Surrogate-model predictions

Crystal & Symmetry & System & Method & Result \\
\hline
SiGe, ordered as zinc blende (the real alloy is random) & - & nearest-neighbor pair of a Ni interstitial and B on the Si site & estimated HSE06 & binding energy of the complex formed via B_Si(-1) + Ni_i(+1) + h⁺ → B_Si–Ni_i(+1) 0.56 eV \\
Si-I & - & single Te atom replacing Si adjacent to an extra Cr atom between lattice sites & estimated HSE06 & neutral complex dissociation energy 0.75 eV \\
zinc-blende InP & - & vacant In site next to one Ca atom in place of a host In atom & estimated HSE06 & binding energy when E_F lies at mid-gap 0.66 eV \\
cubic GaAs & - & complex of Be replacing a Ga atom and Hf replacing a Ga atom & ML-HSE06 & charge-neutral pair binding energy 1.67 eV \\
wurtzite GaN & P63mc & Ca on Ga's site next to Re on Ga's site & ML-predicted HSE06 & neutral complex dissociation energy 2.79 eV \\
4H-SiC & P63mc & Al_C-Zr_Si pair & ML-HSE06 & fixed-charge binding energy for Al_C(+2) + Zr_Si(0) → Al_C–Zr_Si(+2) 0.67 eV \\
alpha-Al2O3 & - & one F atom in an interstitial position as a nearest neighbour of C occupying one O site & ML-estimated HSE06 & pair binding energy (C_O(+2) + F_i(-1) → C_O–F_i(+1)) 3.1 eV \\
monoclinic HfO2 & P21/c & nearest-neighbour configuration of Sn occupying one Hf site and a single H interstitial & ML-predicted HSE06 & binding energy associated with Sn_Hf(0) + H_i(-1) → Sn_Hf–H_i(-1) 0.41 eV \\